Rough figures, taken from calculations and perturbed at random

Arsenic replacing a germanium atom beside an As_Ge substitution in germanium was studied in approximate HSE06, where its binding energy for E_F pinned at the conduction band's bottom equals 0.09 eV. Within approximate HSE06, Pt on Si's site next to Zn on Si's site in Si-I is found to have a stabilization energy of the pair in Pt_Si(+1) + Zn_Si(-1) → Pt_Si–Zn_Si(0) of 1.94 eV. Within approximate HSE06, substitutional N on the O site and the N-on-O substitution side by side in Cu2O in Pn-3m is found to have a binding energy, neutral complex from neutral partners of -0.02 eV. Within approximate HSE06, the In-on-Ga substitution as a nearest neighbour of a single O atom replacing N in wurtzite GaN is found to have a binding energy (attraction positive) for In_Ga(0) + O_N(+1) → In_Ga–O_N(+1) of 0.26 eV. Fluorine migration by the interstitial mechanism in TiO2 in P42/mnm (rutile, charge +1) was studied in approximate r2SCAN (remark: At the highest saddle the closed shell isn't the lowest electronic state), where its long-range migration barrier (along [1 -1 0]) equals 2.75 eV. Within approximate HSE06, substitutional La on the Ca site with O occupying one F site as its nearest neighbour in fluorite CaF2 is found to have a pair binding energy at total charge +1 of -0.07 eV. Cu on interstitial sites in the +2 charge state in LiTaO3 (rhombohedral, unpaired electrons: 1) was studied in approximate r2SCAN, where its kinetic barrier to long-range diffusion (within the (0 0 1) plane) equals 0.64 eV. H atom at an interstitial site in charge state -1 in bulk hexagonal BN was studied in approximate r2SCAN, where its migration barrier (within the (0 0 1) plane) equals 0.38 eV. Within approximate HSE06, the S-on-N substitution with the Mg_Al substitutional defect as its nearest neighbour in wurtzite AlN in P63mc is found to have a binding energy with the Fermi level at the conduction band's bottom of 0.66 eV. The Mg_Zn-Sn_Zn pair in wurtzite ZnO in P63mc was studied in approximate HSE06, where its binding energy, neutral complex from neutral partners equals 0.75 eV. The +3 state of the Cl_Se-V_Se pair in ZnSe in F-43m (zinc-blende) was studied in approximate r2SCAN (remark: The guest and the vacancy have formal charges of one sign, so they may repel, and be kept together only by the definition), where its migration barrier (in all three dimensions) equals 1.59 eV. A vacant N site beside Mg replacing a Si atom in β-Si3N4 was studied in approximate HSE06, where its fixed-charge binding energy (q = +1) equals 3.73 eV. Vacancy-mediated Y diffusion in HfO2 in Pca21 (polar orthorhombic, on Hf's site, paired with a vacancy of Hf, charge -5) was studied in approximate r2SCAN (remark: The r2SCAN search in the smaller supercell gave a path whose top lies 0.7 eV above this path's highest saddle in that same cell; The guest and the vacancy have formal charges of one sign, so they may repel, and be kept together only by the definition), where its rate-limiting migration barrier (along [0 0 1]) equals 2.63 eV. Sb in interstitial configuration with charge +1 in orthorhombic Si2N2O was studied in approximate HSE06, where its rate-limiting migration barrier (along [0 0 1]) equals 0.93 eV. Within approximate HSE06, interstitial H paired with a single Mg atom replacing Si at nearest-neighbour distance in alpha-quartz SiO2 (remark: the host may rearrange around Mg_Si–H_i(+2); the host may rearrange around Mg_Si(+1); a lower state of Mg_Si(+1) may be missing) is found to have an energy released by the reaction Mg_Si(+1) + H_i(+1) → Mg_Si–H_i(+2) of 1.64 eV. A nearest-neighbor pair of Ga substituting for Ge and Ga substituting for Ge in rutile GeO2 in P42/mnm was studied in approximate HSE06, where its binding energy (positive if they attract) (between neutral defects) equals 0.31 eV. Within approximate r2SCAN, Fe(i)^+3 in rhombohedral LaAlO3 (unpaired electrons: 3) is found to have an activation energy for migration (along [1 2 -1]) of 2.41 eV. The S_O-Si_Ga pair in β-Ga2O3 was studied in approximate HSE06 (remark: S_O–Si_Ga(+5) has rearranged away from the named sites; S_O–Si_Ga(+5) may not be converged; the host may rearrange around S_O–Si_Ga(+5)), where its location of ε(+5/+3) above the valence band edge equals 0.64 eV. Within approximate HSE06, a La_Hf substitution next to titanium at a hafnium site in Hf0.5Zr0.5O2 in hafnia's polar orthorhombic form, with Hf and Zr in alternate (001) planes is found to have a -1/-2 thermodynamic level (from VBM) of 4.39 eV. Within approximate r2SCAN, Al_Ta bound to a nearest-neighbour Ta vacancy in TaN (WC-type) (remark: 2 of the search's elastic bands or relaxations gave no result, which could hide a lower path) is found to have a diffusion barrier (within the (0 0 1) plane) of 3.26 eV. Within approximate HSE06, substitutional N on the O sublattice beside In replacing a Sn atom in alpha-SnO in P4/nmm is found to have a neutral-state association energy of 0.24 eV. A vacancy left by a missing In atom as a nearest neighbour of Ga on the In sublattice in bixbyite In2O3 was studied in approximate HSE06, where its binding energy for all-neutral constituents equals 0 eV. Within approximate HSE06, As on Si's site next to a vacancy of Si in SiGe, ordered as zinc blende (the real alloy is random) (remark: As_Si–v_Si(0) can rearrange into a lower defect; As_Si–v_Si(-1) can rearrange into a lower defect) is found to have a 0/-1 level, VBM-referenced of 0.23 eV. Within approximate HSE06, the first-neighbour pair formed by La at a site normally held by Hf and a single La atom replacing Hf in HfSiO4 in I41/amd is found to have a binding energy (attraction positive) for La_Hf(0) + La_Hf(0) → La_Hf–La_Hf(0) of -0.3 eV. Within approximate HSE06, a single C atom replacing P immediately neighbouring the Be-on-In substitution in zinc-blende InP is found to have a complex binding energy, Be_In(-1) + C_P(-1) + h⁺ → Be_In–C_P(-1) of -0.34 eV. Within approximate HSE06, a nearest-neighbor pair of a V_S vacancy and substitutional nitrogen on the sulfur sublattice in 2H-WS2 in P63/mmc is found to have a 0/-1 level, VBM-referenced of 0.54 eV. Substitutional silicon on the aluminum sublattice next to an extra, interstitial oxygen atom in alpha-Al2O3 was studied in approximate HSE06, where its binding energy associated with Si_Al(+1) + O_i(+1) → Si_Al–O_i(+2) equals 0.02 eV. Within approximate HSE06, substitutional N on the O site and Al substituting for Mg on neighbouring sites in rock-salt MgO is found to have a +2/+1 level below the conduction band minimum of 5.91 eV. Within approximate HSE06, a nearest-neighbor pair of Sn at an In site and S substituting for As in CuAu-I ordered InGaAs2 in P-4m2 (an ordered alloy) is found to have a charge-conserving binding energy for S_As(+1) + Sn_In(+1) → S_As–Sn_In(+2) of -0.6 eV. A nearest-neighbor pair of zirconium on the yttrium site and substitutional calcium on the yttrium sublattice in bixbyite Y2O3 was studied in approximate HSE06, where its charge-neutral pair binding energy equals 5.14 eV. Ag on the Cd site next to Na substituting for Cd in zinc-blende CdTe was studied in approximate HSE06, where its energy gain upon Ag_Cd(-1) + Na_Cd(-1) → Ag_Cd–Na_Cd(-2) equals -0.74 eV. Within approximate HSE06, interstitial Br diffusion in GaP in F-43m (zinc-blende, charge +1) is found to have a rate-limiting migration barrier (in all three dimensions) of 1.32 eV.